* vanadium hafnium carbide V3HfC in C2/m: ML-r²SCAN spectral reflectance R(λ) at 450 nm 51.7 %
* Ca-Pd-Ir compound Ca4Pd2Ir in R-3m: ML-r²SCAN spectral reflectance R(λ) at 450 nm 51.2 %
* Hf-Ag-Pt-Au compound Hf4Ag12Pt2Au35 in Cm: ML-r²SCAN spectral reflectance R(λ) at 450 nm 53.3 %
* manganese palladium antimonide MnPd4Sb in C2/m: ML-r²SCAN spectral reflectance R(λ) at 450 nm 50.2 %
* lanthanum strontium bismuth oxide La4SrBi3O12 in C2/m: ML-r²SCAN spectral reflectance R(λ) at 450 nm 17.2 %
* magnesium zirconium germanide Mg2ZrGe in Cmcm: ML-r²SCAN spectral reflectance R(λ) at 450 nm 50.5 %
* Sr-Ir-Mn compound Sr3Ir2Mn4 in C2/m: ML-r²SCAN spectral reflectance R(λ) at 450 nm 44.4 %
* SnRhPdZn in F-43m: ML-r²SCAN spectral reflectance R(λ) at 450 nm 37.8 %
* La-In-Sn compound La5InSn4 in P4/mmm: ML-r²SCAN spectral reflectance R(λ) at 450 nm 51.4 %
* thulium gold boride Tm2Au21B6 in Fm-3m: ML-r²SCAN spectral reflectance R(λ) at 450 nm 46.7 %
* Mg-Pt-Ag compound Mg8Pt2Ag in Imm2: ML-r²SCAN spectral reflectance R(λ) at 450 nm 69.3 %
* lanthanum platinum manganese germanide La2Pt6MnGe in C2/m: ML-r²SCAN spectral reflectance R(λ) at 450 nm 52.8 %
* beryllium titanium nitride Be5TiN5 in C2/m: ML-r²SCAN spectral reflectance R(λ) at 450 nm 17.8 %
* magnesium gallium bismuth arsenide MgGa4Bi2As3 in I-4m2: ML-r2SCAN+rVV10 spectral reflectance R(λ) at 450 nm 40.6 %
* tantalum vanadium boride TaVB4 in P3: ML-r²SCAN spectral reflectance R(λ) at 450 nm 48.4 %
* Hf2Ta5TiAl10 in Fd-3m: ML-r²SCAN spectral reflectance R(λ) at 450 nm 50.6 %